Q: What does ML-DFT (r2SCAN) give for the (170) surface of YIrSn2 [Cmcm]?
A: The work function is 3.69 eV.